Calculated results with some random noise added

{"formula": "polar orthorhombic HfO2", "case": "Al_Hf-Al_Hf pair", "xc": "approximate HSE06", "energy gain upon Al_Hf(-1) + Al_Hf(-1) → Al_Hf–Al_Hf(-2) [eV]": 0.31}